Estimated by a model fitted to DFT

* film of orthorhombic CaZrO<sub>3</sub>(100) on cubic RuS<sub>2</sub>(100): ML-estimated r2SCAN+rVV10 work of separation (WoS) 0.79 J/m²
* film of trigonal V<sub>6</sub>C<sub>5</sub>(0001) on cubic ThSe(100): ML-estimated r2SCAN+rVV10 work of separation (WoS) 2.87 J/m²
* interface between TiN(001) and MoN-terminated MoN(11−20): ML-estimated r2SCAN+rVV10 (remark: this method has passed no lab check, and failed one on pairs that react) interfacial cleavage energy 3.25 J/m²
* film of rhombohedral GaBO<sub>3</sub>(10-11) on cubic RbCl(110): ML-estimated r2SCAN+rVV10 work of separation (WoS) 0.45 J/m²
* film of tetragonal Ta<sub>2</sub>Ni(101) on cubic Li(100): ML-estimated r2SCAN+rVV10 work of separation (WoS) 2.65 J/m²
* Cmcm ScSi(111) on Pnma PtSi(101): ML-estimated r2SCAN+rVV10 work of separation (WoS) 2.87 J/m²
* film of hexagonal Hf<sub>5</sub>Ge<sub>3</sub>(10-10) on cubic NdPt<sub>2</sub>(110): ML-estimated r2SCAN+rVV10 work of separation (WoS) 4.32 J/m²
* film of cubic HfRu(110) on hexagonal ZrB<sub>2</sub>(10-11): ML-estimated r2SCAN+rVV10 work of separation (WoS) 4.52 J/m²
* film of cubic PdAs<sub>2</sub>(100) on hexagonal MgB<sub>2</sub>(10-11): ML-estimated r2SCAN+rVV10 work of separation (WoS) 1.7 J/m²
* film of tetragonal BaTe<sub>2</sub>(100) on monoclinic ZnV<sub>2</sub>O<sub>6</sub>(10-1): ML-estimated r2SCAN+rVV10 work of separation (WoS) 0.67 J/m²
* film of tetragonal BaWO<sub>4</sub>(101) on cubic BeSe(110): ML-estimated r2SCAN+rVV10 work of separation (WoS) 0.57 J/m²
* film of hexagonal VP(10-10) on orthorhombic NiB(010): ML-estimated r2SCAN+rVV10 work of separation (WoS) 2.29 J/m²